# Approximate values from a learned model for possibly hypothetical materials

Ag₃Na₃P₂ [R3̄m] | ML-r²SCAN | electronic permittivity by r2SCAN: 11.0
K₂Zn₂N₈·2H₂O [P1̄] | ML-HSE06 | electronic permittivity: 2.53
Y2CaO4 [C2/m] | ML-HSE06, on the structure from r²SCAN+U | electronic permittivity: 3.50
Cd(NH2)F [I4mm] | ML-r²SCAN | electronic permittivity: 2.78
Ge₂H₁₈Se₁₁Si₈ [P4₃2₁2] | ML-HSE06 | electronic permittivity: 3.83
InLiSSe [R3m] | ML-r²SCAN | electronic permittivity by r2SCAN: 6.27
HfInNaO₄ [Pnma] | ML-HSE06 | electronic permittivity: 3.67
Cu₂O₇P₂ [C2/m] | ML-HSE06 | electronic permittivity: 3.13
Nb7VSi8O32 [Cm] | ML-HSE06 | electronic permittivity: 4.41
Al₂O₅V [Cmcm] | ML-HSE06 | electronic permittivity: 3.97
AgRhS₂ [P2₁/m] | ML-r²SCAN and r²SCAN+rVV10 | electronic permittivity: 11.8
CoO₆Pt₂Zn [R3] | ML-r²SCAN+U and HSE06 | electronic permittivity: 6.59
BaHfSSe₂ [Pnma] | ML-r²SCAN | electronic permittivity: 8.1
AsGeS₃ [R3̄] | ML-HSE06 | electronic permittivity: 6.48
LaAg2FeO2Se2 [P1] | ML-HSE06 | electronic permittivity: 7.14
ClIMn [Pnma] | ML-HSE06 | electronic permittivity: 4.07